Estimates, from a fitted model

For each compound: ML-estimated fundamental gap [electron volts]; ML-estimated volume per atom [Å^3]; ML-estimated Young's modulus [GPa]; ML-estimated melting point [K]
Ce3Fe0.07Ni0.03Ga1.6S7 = 2.13 23.2 73 1600
AlSb0.75As0.25 = 1.58 27.2 82 1400
InPbAsSe$_{4}$ = 1.26 27.0 36.5 860
C3F2O9Rb2Sr3 = 6.38 15.42 62 1400
PdBr$_{1.8}$Cl$_{0.2}$ = 1.71 27.3 19.5 600
Cs$_{2}$LaAl$_{2}$TeF$_{9}$ = 4.18 18.69 56 1200
Ga$_{0.878}$In$_{0.122}$As$_{0.04}$Sb$_{0.96}$ = 0.59 29.0 76 910
RbAuZrS$_{3}$ = 1.79 24.2 48.3 1300